Output of a DFT surrogate for known or invented materials (not calculations)

| formula | method | interface energy E_int [J m⁻²] |
|---|---|---|
| Ta5Si3/SiGe (110) contact | ML-r²SCAN | 1.5 |
| Rh2Sn/GaSb (100) contact | ML-r²SCAN | 0.3 |
| V2B3/AlN (10-10) contact | ML-r²SCAN | 3.1 |
| Ru2B3/Si (110) contact, with Ge segregation | ML-r²SCAN | 0.9 |
| ScPt/AlN (000-1) contact | ML-r²SCAN | 1.6 |
| ScPt/CdS (10-10) contact | ML-r²SCAN | -0.6 |
| IrGa/InGaP2 (001) contact | ML-r²SCAN | 0.6 |
| ScB12/N-terminated diamond (100) contact | ML-r²SCAN | 1.7 |
| ZrGa/β-Ga2O3 (100) contact | ML-r²SCAN | -1.1 |
| ZrSi on AlGaN2(000-1) | ML-r²SCAN | 0.6 |
| TiZn2/SiGe (100) contact | ML-r²SCAN | 0.6 |
| TiGe2/4H-SiC (0001) contact | ML-r²SCAN | 1.6 |